BiGaZrO5 (space group C2/c) was studied in ML-r2SCAN, where its formation energy equals -2.38 eV atom⁻¹.

amorphous Ni69Mg31 oxide was studied in ML-r²SCAN+rVV10 (remark: a learned potential made the glass), where its material density equals 4.77 g/cm³.